All values below are estimates from a machine-learned model of what the named method would give, not calculations or measurements. Some random noise has been added.

Note on Cr on Si's site next to Ni on Ge's site in zinc-blende SiGe (F-43m, an ordered alloy): complex binding energy (positive = bound) for neutral defects with ML-predicted hybrid DFT (HSE06) is 0.5 eV.
For Ge on Si's site next to interstitial Ti in diamond cubic Si (Fd-3m), we find the ML-predicted hybrid DFT (HSE06) complex binding energy (positive means attraction) for neutral pair from neutral constituents to be 0.4 eV.
With ML-predicted hybrid DFT (HSE06), the binding energy (positive if they attract) (between neutral defects) for Li on Si's site next to P on Si's site in diamond cubic Si (Fd-3m) is 1.89 eV.
Our ML-predicted hybrid DFT (HSE06) estimate of the complex binding energy (neutral defects, energy released on pairing) for a vacancy of Ge next to Hf on Si's site in zinc-blende SiGe (F-43m, an ordered alloy) is 2.7 eV.
At the ML-predicted hybrid DFT (HSE06) level, the E_b (positive = bound) for neutral pair from neutral constituents for Ru on Si's site next to interstitial F in zinc-blende SiGe (F-43m, an ordered alloy) is 0.92 eV.
Turning to the vacancy-centred ZnAlV cluster in diamond cubic Si, the ML-predicted hybrid DFT (HSE06) cluster binding energy (isolated neutral vacancy and dopants minus the neutral cluster) amounts to 3.50 eV.
Our ML-predicted hybrid DFT (HSE06) estimate of the pair binding energy (neutral pair from neutral constituents, isolated defects minus complex) for Au on Ge's site next to Ba on Si's site in zinc-blende SiGe (F-43m, an ordered alloy) is 1.7 eV.
What does ML-predicted hybrid DFT (HSE06) give for the E_bind for neutral defects (positive means attraction) of a W-on-Si substitution complexed with a Se-on-Si substitution in zinc-blende SiGe (long-range-ordered alloy)? 1.7 eV.
Modelling an extra fluorine atom between lattice sites held at the dopant-decorated vacancy Sn3V in Ge (germanium) (remark: all defects neutral) with ML-predicted hybrid DFT (HSE06), one finds that the stepwise interstitial binding energy is 1.9 eV.
